Surrogate-model predictions

Calculations on P63/mmc Cr2AlC(0001)/Pnma Ni2Si(001) with estimated r²SCAN+rVV10 yield a work of separation of 4.9 J/m².
Calculations on a film of Na(110) on Fe2P-type Pd2Si(0001) with estimated r²SCAN+rVV10 (remark: this method has passed no lab check, and failed one on pairs that react) yield a work of separation of 1.49 J/m².
Calculations on Pnma BaCu2S2(101)/P-6m2 InSe(0001) with estimated r²SCAN+rVV10 yield a work of separation of 0.27 J/m².
Calculations on I-42d ZnSnSb2(110)/I-42d AgGaTe2(110) with estimated r²SCAN+rVV10 yield a work of separation of 1.04 J/m².
With estimated r²SCAN+rVV10, we obtain for I41md TaP(001) on I4/mmm Gd2BiO2(103) a work of separation of 3.1 J/m².
With estimated r²SCAN+rVV10, we obtain for Cmcm ZrGe2(010)/R-3m NaInS2(10-14) (remark: this method failed a lab check: work of separation) a work of separation of 1.53 J/m².
With estimated r²SCAN+rVV10, we obtain for Fddd TiSi2(010)/R-3m RbHoSe2(0001) (remark: this method failed a lab check: work of separation) a work of separation of 0.33 J/m².
Calculations on Fm-3m TaN(100)/I4/mmm BaO2(001) with estimated r²SCAN+rVV10 (remark: this method failed a lab check: work of separation) yield a work of separation of 1.83 J/m².
Calculations on Fm-3m ScS(100)/Fm-3m Ni(100) with estimated r²SCAN+rVV10 yield a work of separation of 2.48 J/m².
Calculations on I4/mcm Mo5Si3(101)/P2/c InTaO4(010) with estimated r²SCAN+rVV10 (remark: this method failed a lab check: work of separation) yield a work of separation of 2.29 J/m².
Calculations on P6/mmm ZrB2(10-11)/P63/mmc NiSb(10-10) with estimated r²SCAN+rVV10 yield a work of separation of 1.61 J/m².
Calculations on Fdd2 Y3Ge5(010)/Fm-3m TbAs(100) with estimated r²SCAN+rVV10 yield a work of separation of 1.16 J/m².
Calculations on Fm-3m Co2MnSn(100) on Fm-3m BaF2(110) with estimated r²SCAN+rVV10 (remark: this method failed a lab check: work of separation) yield a work of separation of 0.68 J/m².
With estimated r²SCAN+rVV10, we obtain for Cmcm YSi(001)/P42/mnm CrO2(101) a work of separation of 2.95 J/m².
Calculations on P63/mmc Zr(0001)/Pbcm PbO(100) with estimated r²SCAN+rVV10 (remark: this method failed a lab check: work of separation) yield a work of separation of 1.17 J/m².
Calculations on F-43m AlSb(110)/R3m KNO3(11-20) with estimated r²SCAN+rVV10 yield a work of separation of 0.9 J/m².